Estimates, from a fitted model

# ML-estimated Debye temperature θ_D [kelvin]; ML-estimated thermal expansion coefficient [10⁻⁶/K]
P1 Pt1 Y1, 287 11
Ru₀.₀₂C₀.₉₈, 1462 2.5
S1 Te1 (Pm3̄m, no. 221), 171 26
Br1 Co1, 168 25
As2 Ba1 Sn9, 184 17
As₇.₉₈V₀.₀₂S₈.₁, 164 34
Ir₀.₈₁La₀.₀₉Sb₀.₈₄Se, 283 8
B1 Na3 S15 Sm2 Tm6, 271 13